# Approximate values from a learned model for known or invented materials (not calculations)

[ML-HSE] tetragonal Zn2OS (space group P-4m2), interstitial S (remark: further charges may be stable): (1+/0) charge transition level above the VBM = 0.71 eV
[ML-r²SCAN] (110) cubic TiMn2 surface (space group Fd-3m): meta-GGA (r2SCAN) adsorption energy for *O = -2.87 eV
[ML-GGA-PBEsol] hexagonal Al3In12Sn (space group P63/mmc): bulk resistivity at room temperature = 18.6 μΩ cm
[ML-r²SCAN and HSE06] K3Eu(CO3)3 (space group Ama2): static dielectric constant ε_0 = 7.1
[ML-r²SCAN+rVV10 with HSE06 band edges] TiSb2(101)/AlGaN2(100) [wurtzite (11-20)] Schottky contact, lattice match 2 (remark: this method failed a lab check): n-SBH = 1.77 eV
[ML-r²SCAN] tetragonal SrLaH5 (space group I41md): electron effective mass = 0.78 m₀
[ML-r²SCAN+U] orthorhombic BaCoF5 (space group P212121) (remark: without LO-TO splitting): maximum zone-center phonon frequency (no LO-TO splitting) = 599 cm⁻¹
[ML-r²SCAN+U+rVV10] hexagonal Pu8Sc7RhO24 (space group P63) (remark: without LO-TO splitting): maximum zone-center phonon frequency (no LO-TO splitting) = 666 cm⁻¹